Properties predicted by machine learning for possibly hypothetical materials (not simulated directly)

| Formula | Symmetry | System | Theory | Remark | Result |
|---|---|---|---|---|---|
| Ga2TeSe2 | Cc | - | ML-r2SCAN+rVV10 | - | elastic shear modulus 21.9 GPa |
| LuPt gate on a-HfO2 | - | - | ML-r2SCAN meta-GGA | a learned potential made the glass | work of separation W_sep without relaxation 2.96 J/m² |
| Ge4S | #139 | (112)-oriented surface | ML-r2SCAN meta-GGA | - | specific surface energy 0.58 J/m² |
| C22H20CdN6O10 | #2 | (001)-oriented surface | ML-r2SCAN+rVV10 | - | ionization potential 6.07 eV |
| largely disordered AlHf gate on a-ZrO2 | - | - | ML-r2SCAN meta-GGA | a learned potential made the glass; this method failed a lab check | effective work function 3.66 eV |
| TaTe2(20-1)/SrCO3(101) | - | - | ML-r2SCAN+rVV10 with HSE06 band edges | this method failed a lab check | Ec − EF at the interface 4.53 eV |
| ML arsenene supported on AuAl2(111) | - | - | ML-r2SCAN+rVV10 with HSE06 band edges | this method failed a lab check | Ec − EF at the interface 0.64 eV |
| amorphous 68.1Al2O3–18.5SiO2–13.4SrO (mol%) | - | - | an ML model of a learned potential | - | density 3.00 g/cm³ |